Output of a DFT surrogate for real and hypothetical materials (not simulated directly)

an ML model of the study of a defect (r2SCAN, against HSE06's band edges) run on Y₂Mo₃O₁₂ [Pba2], Pt_Y defect (remark: further charges may be stable) finished: ΔEf of the defect at midgap under optimal growth conditions for its formation = 2.2 eV